A fitted model's guesses for real and hypothetical materials:

the Cd2GeBi6O13(21-31) surface [P63, hexagonal] was studied in ML-r2SCAN+rVV10, where its ionization potential equals 5.5 eV.
Within ML-r²SCAN, the C5H9Br4FeN2(001) surface [P21, monoclinic] is found to have an ionization potential of 6.5 eV.
Within ML-r²SCAN, the V3Mn3Ba8O18(053) surface [Amm2, orthorhombic] is found to have an ionization potential of 2.5 eV.
Within ML-r²SCAN, the LiNa2BN2(50-1) surface [C2/m, monoclinic] is found to have an ionization potential of 2.9 eV.
the TaLiO3(10-14) surface [R3m, rhombohedral] was studied in ML-r²SCAN, where its ionization potential equals 7.0 eV.
Within ML-r2SCAN+rVV10, the (110) surface of In2SbAs [I-42d] is found to have an ionization potential of 4.9 eV.
The (12-1) surface of K2SeO3 [P21/c] was studied in ML-r2SCAN+rVV10, where its ionization potential equals 5.1 eV.
the NaGe2O3(10-11) surface [R-3m, rhombohedral] was studied in ML-r2SCAN+rVV10, where its ionization potential equals 4.5 eV.
Within ML-r²SCAN, the (31-1) surface of Rb2TiO3 [C2/m] is found to have an ionization potential of 4.5 eV.
Within ML-r²SCAN, the Tm2AgNaSe4(01-18) surface [R-3m, rhombohedral] (remark: 4f levels left out) is found to have an ionization potential of 5.2 eV.
Within ML-r²SCAN, the ordered Mg0.25Cd0.75Te(100) surface [Amm2, orthorhombic] is found to have an ionization potential of 5.7 eV.
Within ML-r²SCAN, the (111) surface of PdTiCl6 [Fdd2] is found to have an ionization potential of 7.3 eV.
Within ML-r²SCAN, the TaHf2O2N3(110) surface [Cmcm, orthorhombic] is found to have an ionization potential of 5.8 eV.
The (001) surface of YMoO4 [I41/a] was studied in ML-r²SCAN, where its ionization potential equals 4.4 eV.
Within ML-r2SCAN+rVV10, the RbBrF6(11-20) surface [R-3, rhombohedral] is found to have an ionization potential of 8.3 eV.
The (22-1) surface of CsTeTcO7 [Cm] was studied in ML-r2SCAN+U+rVV10, where its ionization potential equals 7.1 eV.
Within ML-r²SCAN, the (121) surface of YVO3 [Pnma] is found to have an ionization potential of 3.9 eV.
Within ML-r²SCAN, the Nb2Ba4O9(201) surface [P21/c, monoclinic] is found to have an ionization potential of 4.5 eV.
Within ML-r²SCAN, the SnAs2O7(01-12) surface [R-3, rhombohedral] is found to have an ionization potential of 8.7 eV.
The (100) surface of Mg2WO5 [C2/c] was studied in ML-r²SCAN, where its ionization potential equals 6.7 eV.
Within ML-r²SCAN, the HBiW2O8(31-1) surface [C2/m, monoclinic] is found to have an ionization potential of 7.5 eV.
the ZnO2(101) surface [Pnnm, orthorhombic] was studied in ML-r²SCAN, where its ionization potential equals 5.3 eV.
Within ML-r2SCAN+U, the Ba3Cr4SbP8O32(11-1) surface [P1, triclinic] is found to have an ionization potential of 6.6 eV.
the TiLa2CdO6(001) surface [Pmmn, orthorhombic] was studied in ML-r²SCAN, where its ionization potential equals 5.3 eV.
the HfNa2Cs2O4(11-1) surface [C2/m, monoclinic] was studied in ML-r²SCAN, where its ionization potential equals 3.2 eV.
the BiAsO4(001) surface [P-1, triclinic] was studied in ML-r²SCAN, where its ionization potential equals 7.4 eV.
Within ML-r²SCAN, the olivine-type SnCa2S4(100) surface is found to have an ionization potential of 6.3 eV.
Within ML-r2SCAN+rVV10, the PrRbTe4(001) surface [P4/nbm, tetragonal] (remark: 4f levels left out) is found to have an ionization potential of 1.4 eV.
Within ML-r2SCAN+rVV10, the ZnAg2GeS4(010) surface [Pmn21, orthorhombic] is found to have an ionization potential of 5.6 eV.
the C12H20N2O5(210) surface [P-1, triclinic] was studied in ML-r2SCAN+rVV10, where its ionization potential equals 5.8 eV.
Within ML-r²SCAN, the (1-11) surface of Ba3Te4O11 [P-1] is found to have an ionization potential of 5.5 eV.
the Fe2O3(0001) surface [R-3, rhombohedral] was studied in ML-r2SCAN+U, where its ionization potential equals 5.5 eV.